Estimated by a model fitted to DFT

formula  system  theory  remark  transition level above valence band (+3/+2) [eV]
polar orthorhombic HfO2  Nb atom occupying a Hf site paired with a Cu atom at an interstitial site  ML-estimated HSE06  shallow levels aren't counted  2.03